# Values estimated by a neural network for materials that may not exist (not simulated directly)

crystal & space group & method & modulus of hydrostatic compression [GPa] \\
\hline
AgCu2PO4 & Cmcm & ML-r²SCAN+rVV10 & 77 \\
LaBiCl$_2$O$_2$ & P$\bar{1}$ & ML-r²SCAN+rVV10 & 44 \\
LaH2 & Fm-3m & ML-r2SCAN & 66 \\
PdRu$_3$Cu$_2$ & P4/mmm & ML-r2SCAN & 232 \\